Estimated by a model fitted to DFT

According to ML-r2SCAN, diffusing N interstitials, q = +1 in LaAlO3 (rhombohedral) has a diffusion barrier of 1.79 eV.

According to ML-HSE06, a single Cl atom replacing C paired with substitutional Ag on the Si site at nearest-neighbour distance in 4H-SiC (remark: shallow levels aren't counted) has a ε(0/-1) above the valence band maximum of 2.19 eV.

At the surrogate HSE06 level, the nearest-neighbour configuration of Be at a site normally held by Zn and Be substituting for Zn in wurtzite ZnO (space group P63mc) shows a binding energy of the 0 complex of -0.08 eV.

At the surrogate r2SCAN level, the -3 state of vacancy-assisted Lu on Ga sites (with V_Ga) in Ga2O3 (β-phase) shows an energy barrier for diffusion (excluding formation) of 2.14 eV.

At the ML-predicted HSE06 level, Nb on Al's site next to Sr on Al's site in α-Al2O3 shows a binding energy (positive if they attract) (Fermi level at mid-gap) of 0.94 eV.

According to surrogate HSE06, a Li interstitial beside Lu replacing a Hf atom in polar orthorhombic HfO2 (space group Pca21) has a E_B (neutral) of 5.3 eV.

According to ML-predicted HSE06, Ni at an interstitial site next to the Ag_Si substitutional defect in diamond cubic Si (space group Fd-3m) (remark: shallow levels aren't counted) has a transition level for 0/-1 relative to the VBM of 0.69 eV.

At the surrogate HSE06 level, a single Cl interstitial and one Ga atom in an interstitial position side by side in wurtzite GaN (space group P63mc) (remark: shallow levels aren't counted) shows a E_C − ε(+1/0) of 0.7 eV.

At the estimated HSE06 level, a vanadium interstitial defect adjacent to W on the Zr site in monoclinic ZrO2 (space group P2_1/c, No. 14) shows a binding energy (positive if they attract) (W_Zr(-1) + vanadium_i(-2) → W_Zr–vanadium_i(-3)) of 0.91 eV.

According to ML-predicted HSE06, Ba on the Ga sublattice adjacent to one Ta atom in place of a host In atom in InGaZnO4 (space group P2/m) (an ordered alloy) has a complex binding energy for total charge +2 of 0.31 eV.

At the surrogate HSE06 level, a complex of As on the S site and Fe on the Mo site in 2H-MoS2 (space group P63/mmc) (remark: shallow levels aren't counted) shows a location of ε(0/-1) above the valence band edge of 0.52 eV.

At the estimated r2SCAN level, the interstitial Pd atom, q = +2 in LiTaO3 (space group R3c) (rhombohedral) shows a migration energy of 1.85 eV.

According to ML-estimated HSE06, substitutional arsenic on the silicon sublattice next to substitutional chlorine on the oxygen sublattice in hafnon, HfSiO4 has a binding energy when E_F lies at mid-gap of -0.28 eV.

According to surrogate HSE06, Ga on Hf's site next to Lu on Hf's site in HfZrO4 (space group Pc) (an ordered alloy) has a fixed-charge binding energy (q = -4) of -0.33 eV.

According to estimated HSE06, a complex of substitutional Sc on the Al site and As substituting for N at nearest-neighbour separation in wurtzite AlN (space group P63mc) (remark: shallow levels aren't counted) has a ε(+3/+2) referenced to the valence band edge of 0.55 eV.

According to surrogate HSE06, Al at a site normally held by C with a single Cu interstitial as its nearest neighbour in diamond (remark: shallow levels aren't counted) has a thermodynamic charge transition level (0/-1) from the valence band of 4.77 eV.

According to surrogate HSE06, a copper atom at an interstitial site beside a C_i interstitial in cubic Y2O3 has a binding energy (positive if they attract) (C_i(-2) + Cu_i(-1) → C_i–Cu_i(-3)) of 0.29 eV.

At the ML-predicted HSE06 level, substitutional B on the In site adjacent to the Fe_In substitutional defect in zinc-blende InP (space group F-43m) (remark: shallow levels aren't counted) shows a depth of the 0/-1 level below the CBM of 0.61 eV.

According to surrogate HSE06, Se at a Ge site next to Zn on the Ge site in diamond-cubic Ge has a binding energy (positive if they attract) (between neutral defects) of 3.11 eV.

According to surrogate HSE06, the Se-on-N substitution paired with the Ga-on-Si substitution at nearest-neighbour distance in β-Si3N4 (space group P63/m) has an energy lowering upon pairing, Ga_Si(-1) + Se_N(+1) → Ga_Si–Se_N(0) of 0.91 eV.

At the ML-predicted r2SCAN level, W_Cd–V_Cd pair carrying total charge -2 in zinc-blende CdTe shows a migration barrier of 1.52 eV.

According to estimated HSE06, a single Ti atom replacing In adjacent to a vacancy on the In sublattice in CuAu-I ordered InGaAs2 (space group P-4m2) (an ordered alloy) has a binding energy (positive if they attract) (Ti_In(+1) + v_In(-2) → Ti_In–v_In(-1)) of 0.68 eV.

According to surrogate r2SCAN, tin hopping via vacancies in ZrN (space group Fm-3m) (rock-salt, on N's site, paired with a vacancy of N) has an energy barrier for diffusion (excluding formation) of 3.98 eV.